Learned estimates of DFT results:

Calculations on Br_O in strontium gallate (SrGa2O4) [P21/c] (in the growth that favours it most) with ML-r2SCAN with HSE06 band edges (remark: further charges may be stable) yield a defect formation enthalpy with the Fermi energy at midgap of 0.9 eV. With ML-r2SCAN with HSE06 band edges, we obtain for interstitial F in Sr6Y2Ga4O15 [C2] (in the growth that favours it most) (remark: further charges may be stable) a defect formation enthalpy with the Fermi energy at midgap of 0.5 eV. Calculations on K_In in K2In2SnO6 [C2/m] (in the growth that favours it most) with ML-r2SCAN with HSE06 band edges (remark: further charges may be stable) yield a defect formation enthalpy with the Fermi energy at midgap of 3.2 eV. Calculations on V_Mn in Li5MnO6 [I-4] (in the growth that favours it most) with ML-r2SCAN with HSE06 band edges (remark: further charges may be stable) yield a defect formation enthalpy with the Fermi energy at midgap of 4.8 eV. With ML-r2SCAN with HSE06 band edges, we obtain for interstitial H in MgCO3 [R-3c] (in the growth that favours it most) (remark: further charges may be stable) a defect formation enthalpy with the Fermi energy at midgap of 2.2 eV. With ML-r2SCAN with HSE06 band edges, we obtain for Fe on Ti's site in FeTi5Sn2O16 [C2/m] (in the growth that favours it most) (remark: further charges may be stable) a defect formation enthalpy with the Fermi energy at midgap of 0.7 eV. Calculations on Ti on Se's site in Cu2CdSnSe2S2 [C2] (in the growth that favours it most) with ML-r2SCAN with HSE06 band edges (remark: further charges may be stable) yield a defect formation enthalpy with the Fermi energy at midgap of 3.2 eV. With an ML model of the study of a defect (r2SCAN+rVV10, against HSE06's band edges), we obtain for Na_i in Ba2MnZrS5 [Cmc21] (remark: further charges may be stable) a defect formation energy E_f (EF at midgap, most favorable chemical potentials) of 0.0 eV. With an ML model of the study of a defect (r2SCAN+rVV10, against HSE06's band edges), we obtain for As_C in SrYb(CN2)Cl2 [Cm] (remark: further charges may be stable) a defect formation energy E_f (EF at midgap, most favorable chemical potentials) of 2.0 eV. With ML-r2SCAN+rVV10 with HSE06 band edges, we obtain for Bi_i in ordered Ba0.5Ca2.5Bi2 [P-3m1] (in the growth that favours it most) (remark: further charges may be stable) a defect formation enthalpy with the Fermi energy at midgap of 1.6 eV. With ML-r2SCAN+rVV10 with HSE06 band edges, we obtain for O on S's site in ZnCd3S4 [P-43m] (in the growth that favours it most) (remark: further charges may be stable) a defect formation enthalpy with the Fermi energy at midgap of 0.6 eV. Calculations on H_i in AlNbO3 [P-6m2] with an ML model of the study of a defect (r2SCAN, against HSE06's band edges) (remark: further charges may be stable) yield a defect formation energy E_f (EF at midgap, most favorable chemical potentials) of 2.4 eV. Calculations on H_i in ordered BeTe0.25Se0.75 [R3m] with an ML model of the study of a defect (r2SCAN+rVV10, against HSE06's band edges) (remark: further charges may be stable) yield a defect formation energy E_f (EF at midgap, most favorable chemical potentials) of 1.7 eV. Calculations on S_Na in Na2PtS2 [Cmc21] (in the growth that favours it most) with ML-r2SCAN with HSE06 band edges (remark: further charges may be stable) yield a defect formation enthalpy with the Fermi energy at midgap of 1.7 eV. Calculations on P_i in zinc silicate phase II with an ML model of the study of a defect (r2SCAN, against HSE06's band edges) (remark: further charges may be stable) yield a defect formation energy E_f (EF at midgap, most favorable chemical potentials) of 3.8 eV. With an ML model of the study of a defect (r2SCAN, against HSE06's band edges), we obtain for Fe on C's site in B4C [Cm] (remark: further charges may be stable) a defect formation energy E_f (EF at midgap, most favorable chemical potentials) of 3.5 eV.